Machine-learning estimates, not calculations

We ran surrogate r²SCAN+rVV10 on Au(001) on ZnO(10−10) (wurtzite structure) (remark: this method failed a lab check: a work of adhesion's change between two substrates) and found that its W_sep is 1.28 J/m².

When P6/mmm TaB2(0001) on Pm-3m TaIr3(111) is calculated with surrogate r²SCAN+rVV10, the W_sep is 5.99 J/m².

We ran surrogate r²SCAN+rVV10 on a film of monoclinic MoO₂(010) on rhombohedral ZnPtF₆(011̄2) (remark: this method failed a lab check: work of separation) and found that its W_sep is 1.21 J/m².

We ran surrogate r²SCAN+rVV10 on a film of L12 VRh₃(100) on cubic CdS(100) (remark: this method failed a lab check: work of separation) and found that its W_sep is 2.89 J/m².

When La(111) on LiCl(001) (rock salt structure) is calculated with surrogate r²SCAN+rVV10 (remark: this method failed a lab check: a work of adhesion's change between two substrates), the W_sep is 0.41 J/m².

When a film of cubic TbHg(100) on hexagonal Hf₅Ge₃(101̄0) is calculated with surrogate r²SCAN+rVV10, the W_sep is 3.09 J/m².

We ran surrogate r²SCAN+rVV10 on I4/mmm ZrH2(101) on P3121 Se(10-10) (remark: this method failed a lab check: work of separation) and found that its W_sep is 1.65 J/m².

When a film of hexagonal Ru(101̄0) on tetragonal Ta₂Ni(110) is calculated with surrogate r²SCAN+rVV10, the W_sep is 6.67 J/m².

We ran surrogate r²SCAN+rVV10 on a film of monoclinic Nb₂Se(100) on hexagonal Re(101̄0) and found that its W_sep is 3.05 J/m².

We ran surrogate r²SCAN+rVV10 on a film of cubic Ca(100) on PbFCl-type BaHCl(001) (remark: this method failed a lab check: work of separation) and found that its W_sep is 0.27 J/m².

We ran surrogate r²SCAN+rVV10 on I4/mmm MoSi2(001) on P42/ncm AuI(001) (remark: this method failed a lab check: work of separation) and found that its W_sep is 0.73 J/m².

When a film of tetragonal Cu₂HgSiTe₄(110) on tetragonal CuGaTe₂(110) is calculated with surrogate r²SCAN+rVV10, the W_sep is 0.68 J/m².

We ran surrogate r²SCAN+rVV10 on a film of fcc Rh(100) on tetragonal Hf₂Ge(101) and found that its W_sep is 5.27 J/m².

We ran surrogate r²SCAN+rVV10 on a film of rhombohedral Ni₃C(011̄2) on trigonal TiTe₂(0001) and found that its W_sep is 1.77 J/m².

When a film of tetragonal Nb₅Si₃(101) on perovskite Ti₃AlC(111) is calculated with surrogate r²SCAN+rVV10, the W_sep is 4.51 J/m².

We ran surrogate r²SCAN+rVV10 on a film of chalcopyrite CaGeN₂(110) on TiO₂(101) (I4₁/amd) and found that its W_sep is 1.06 J/m².